Machine-learning estimates, not calculations

SiO2(101) (I-42d) covered by hexagonal Co(10-11); ML-predicted r²SCAN+rVV10 (remark: this method failed a lab check: work of separation); interfacial work of separation 2.09 J m⁻²
PtSi(101) covered by YRh2(110); ML-predicted r²SCAN+rVV10; interfacial work of separation 3.62 J m⁻²
PrB6(111) covered by Nb5N6(0001); ML-predicted r²SCAN+rVV10; interfacial work of separation 1.93 J m⁻²
Cs(100) covered by TiTc(100); ML-predicted r²SCAN+rVV10; interfacial work of separation 1.02 J m⁻²
InGaAs2(100) [zincblende (110)] covered by LuMg(110); ML-predicted r²SCAN+rVV10 (remark: this method failed a lab check: work of separation); interfacial work of separation 2.04 J m⁻²
HoMg(100) covered by LaMg(100); ML-predicted r²SCAN+rVV10; interfacial work of separation 1.66 J m⁻²
P-3m1 BaMg2Sb2(0001) on Fm-3m Li2O(111); ML-predicted r²SCAN+rVV10; interfacial work of separation 0.62 J m⁻²
RhSi(110) covered by Mo5Si3(100); ML-predicted r²SCAN+rVV10; interfacial work of separation 3.87 J m⁻²